Properties predicted by machine learning for possibly hypothetical materials (not simulated directly).

We ran ML-r²SCAN on Ca6CO8 in Fm-3m, #225 (temperature: 300) and found that its average lattice thermal conductivity κ_L at 300 K without isotope scattering (Boltzmann transport equation, r2SCAN) is 7 W/(m K).
When yttrium molybdenum oxide (Y2Mo4O15) in P2_1/c, #14 is calculated with ML-r²SCAN, the average lattice thermal conductivity κ_L at 300 K without isotope scattering (Boltzmann transport equation, r2SCAN) is 1.1 W/(m K).
We ran ML-r²SCAN on SrLu3BSiO9 in P21/c (temperature: 300) and found that its average lattice thermal conductivity κ_L at 300 K without isotope scattering (Boltzmann transport equation, r2SCAN) is 1.9 W/(m K).
When praseodymium molybdenum nitride (PrMoN3) in C2/c, #15 is calculated with ML-r²SCAN, the average lattice thermal conductivity κ_L at 300 K without isotope scattering (Boltzmann transport equation, r2SCAN) is 4 W/(m K).